Neural-network predictions for known or invented materials.

bcc Nb(111)/hexagonal Ti2AlC(0001) interface by ML-r²SCAN+rVV10 (remark: this method failed a lab check) -> work of separation 3.76 J/m²
Hf2CrGeB16N20 (C2) by ML-DFT-r2SCAN -> energy of formation -1.25 eV per atom
RbAlF4 (P21/m) by ML-DFT-HSE06 -> electronic permittivity 1.93
MnNi2 (Cmcm) by ML-DFT-r2SCAN -> shear modulus 83 GPa
glassy Se-As-In-Te (21 at.% As, 15 at.% In and 4 at.% Te, balance Se) by ML-r²SCAN+rVV10 (remark: a learned potential made the glass) -> formation energy -0.21 eV/atom
AgNbO3/KTaO3 interface, (001) orientation, at the in-plane lattice constant of SrTiO3 by an ML model of a dielectric-dependent hybrid + spin-orbit coupling (remark: this method failed a lab check) -> hole barrier from the first layer into the second 1.06 eV
Hf7P8 (C2/m) by ML-r²SCAN+rVV10 -> energy of formation -1.35 eV per atom
LiCuAl2Te4 (I-4) by ML-TASK -> estimated band gap 2.71 eV